Estimated by a model fitted to DFT

Within ML-DFT-HSE06, a nearest-neighbor In_{Hf}–P_{O} pair in monoclinic hafnium(IV) oxide (remark: shallow levels aren't counted) is found to have a transition level above valence band (+6/+4) of 1.26 eV.